Estimated by a model fitted to DFT

## Pm-3m Ni3Si(111) on P63/mmc Co(10-10)
surrogate r2SCAN+rVV10 results
ideal work of separation (W$_{sep}$): 4 J/m^2

## Be(0001) [P6$_3$/mmc] with a LiZn(100) [Fd-3m] overlayer
surrogate r2SCAN+rVV10 results
ideal work of separation (W$_{sep}$): 2.01 J/m^2

## Mo$_3$Si(100) [Pm-3n] with a TiN(100) [Fm-3m] overlayer
surrogate r2SCAN+rVV10 results
ideal work of separation (W$_{sep}$): 2.53 J/m^2

## Tm(10-10) [P6$_3$/mmc] with a Pt$_2$Si$_3$(0001) [P6$_3$/mmc] overlayer
surrogate r2SCAN+rVV10 results
ideal work of separation (W$_{sep}$): 3.67 J/m^2

## K$_2$PdCl$_4$(100) [P4/mmm] with a Ti$_2$AlN(0001) [P6$_3$/mmc] overlayer
surrogate r2SCAN+rVV10 results
remark: this method failed a lab check: work of separation
ideal work of separation (W$_{sep}$): 2.45 J/m^2

## GaN(10-10) [P6$_3$mc] with a MoGe$_2$(001) [Pnma] overlayer
surrogate r2SCAN+rVV10 results
remark: this method failed a lab check: work of separation
ideal work of separation (W$_{sep}$): 2.1 J/m^2

## Fm-3m CoSi2(110) on Fm-3m MgSe(100)
surrogate r2SCAN+rVV10 results
remark: this method failed a lab check: work of separation
ideal work of separation (W$_{sep}$): 0.64 J/m^2

## Ni$_2$B(110) [I4/mcm] with a LiPd(10-10) [P-6m2] overlayer
surrogate r2SCAN+rVV10 results
ideal work of separation (W$_{sep}$): 3.22 J/m^2

## BaAl$_2$O$_4$(10-10) [P6$_3$22] with a Pt$_2$Si(101) [I4/mmm] overlayer
surrogate r2SCAN+rVV10 results
remark: this method failed a lab check: work of separation
ideal work of separation (W$_{sep}$): 1.15 J/m^2

## CoSi$_2$(111) [Fm-3m] with a NbPd$_3$(001) [I4/mmm] overlayer
surrogate r2SCAN+rVV10 results
ideal work of separation (W$_{sep}$): 3.84 J/m^2

## TbPO$_4$(100) [I4$_1$/amd] with a CoAl(111) [Pm-3m] overlayer
surrogate r2SCAN+rVV10 results
remark: this method failed a lab check: work of separation
ideal work of separation (W$_{sep}$): 1.31 J/m^2

## AlInAs$_2$(112) [P-4m2] [zincblende (110)] with a Nb$_3$Se$_4$(10-10) [P6$_3$/m] overlayer
surrogate r2SCAN+rVV10 results
remark: this method failed a lab check: work of separation
ideal work of separation (W$_{sep}$): 0.94 J/m^2

## NaHoS$_2$(10-14) [R-3m] with a TmAu(100) [Pm-3m] overlayer
surrogate r2SCAN+rVV10 results
remark: this method failed a lab check: work of separation
ideal work of separation (W$_{sep}$): 1.63 J/m^2

## Im-3m Mo(110) on Fm-3m LaBi(100)
surrogate r2SCAN+rVV10 results
ideal work of separation (W$_{sep}$): 2.21 J/m^2

## PdSb$_2$(100) [Pa-3] with a CoSi(100) [P2$_1$3] overlayer
surrogate r2SCAN+rVV10 results
ideal work of separation (W$_{sep}$): 1.99 J/m^2

## AlWO$_4$(20-1) [C2/m] with an Ag(110) [Fm-3m] overlayer
surrogate r2SCAN+rVV10 results
remark: this method failed a lab check: work of separation
ideal work of separation (W$_{sep}$): 0.92 J/m^2

## SrTe(100) [Fm-3m] with a TiB(001) [Pnma] overlayer
surrogate r2SCAN+rVV10 results
remark: this method failed a lab check: work of separation
ideal work of separation (W$_{sep}$): 1.2 J/m^2

## WSe$_2$(0001) [P6$_3$/mmc] with a NiGe(011) [Pnma] overlayer
surrogate r2SCAN+rVV10 results
remark: this method failed a lab check: work of separation
ideal work of separation (W$_{sep}$): 0.43 J/m^2

## Cu$_2$ZnSiTe$_4$(110) [I-42m] with an YNi$_2$(110) [Fd-3m] overlayer
surrogate r2SCAN+rVV10 results
remark: this method failed a lab check: work of separation
ideal work of separation (W$_{sep}$): 2.29 J/m^2

## AlN(10-10) [P6$_3$mc] with a MgAu(110) [Pm-3m] overlayer
surrogate r2SCAN+rVV10 results
remark: this method failed a lab check: work of separation
ideal work of separation (W$_{sep}$): 1.62 J/m^2

## SiGe(110) [F-43m] with a PtIn$_2$(111) [Fm-3m] overlayer
surrogate r2SCAN+rVV10 results
remark: this method failed a lab check: work of separation
ideal work of separation (W$_{sep}$): 1.62 J/m^2

## Co(0001) [P6$_3$/mmc] with a Ti$_3$AlC(100) [Pm-3m] overlayer
surrogate r2SCAN+rVV10 results
ideal work of separation (W$_{sep}$): 4.22 J/m^2

## Pnma Ru2Si(001) on P-3m1 MgI2(0001)
surrogate r2SCAN+rVV10 results
remark: this method failed a lab check: work of separation
ideal work of separation (W$_{sep}$): 0.35 J/m^2

## LaSn$_3$(100) [Pm-3m] with a PdGe(111) [Pnma] overlayer
surrogate r2SCAN+rVV10 results
ideal work of separation (W$_{sep}$): 2.14 J/m^2

## Ca$_2$PI(10-14) [R-3m] with a SiS$_2$(010) [Ibam] overlayer
surrogate r2SCAN+rVV10 results
ideal work of separation (W$_{sep}$): 0.23 J/m^2

## SrZn$_2$P$_2$(0001) [P-3m1] with a Pd$_2$Si(11-21) [P-62m] overlayer
surrogate r2SCAN+rVV10 results
remark: this method failed a lab check: work of separation
ideal work of separation (W$_{sep}$): 1.45 J/m^2

## NiAl(110) [Pm-3m] with a Fe$_2$B(211) [I4/mcm] overlayer
surrogate r2SCAN+rVV10 results
ideal work of separation (W$_{sep}$): 3.63 J/m^2

## ZnSnO$_3$(11-20) [R3c] with a SnSe$_2$(0001) [P-3m1] overlayer
surrogate r2SCAN+rVV10 results
ideal work of separation (W$_{sep}$): 0.27 J/m^2

## CaWO$_4$(112) [I4$_1$/a] with a SrAgP(0001) [P6$_3$/mmc] overlayer
surrogate r2SCAN+rVV10 results
ideal work of separation (W$_{sep}$): 0.97 J/m^2

## SnTe(100) [Fm-3m] with a BaF$_2$(111) [Fm-3m] overlayer
surrogate r2SCAN+rVV10 results
ideal work of separation (W$_{sep}$): 0.28 J/m^2

## MgCl$_2$(0001) [P-3m1] with a DyNiSb(110) [F-43m] overlayer
surrogate r2SCAN+rVV10 results
ideal work of separation (W$_{sep}$): 0.35 J/m^2

## Im-3m Mo(110) on F-43m BN(100)
surrogate r2SCAN+rVV10 results
remark: this method failed a lab check: work of separation
ideal work of separation (W$_{sep}$): 3.86 J/m^2